Estimated by a model fitted to DFT

Task: estimate the surrogate HSE06 result for the Cu_i defect and one W atom in place of a host Hf atom on neighbouring sites in monoclinic HfO2 [P21/c] (remark: shallow levels aren't counted).
Answer: ε(0/-1) above the valence band maximum 4.86 eV